Machine-learning estimates, not calculations

1. o-HfO2 (Pca21), complex of one H atom in an interstitial position and substitutional Be on the Hf site at nearest-neighbour separation: ML-predicted HSE06 defect-pair binding energy for Be_Hf(-2) + H_i(-1) → Be_Hf–H_i(-3) 0.17 eV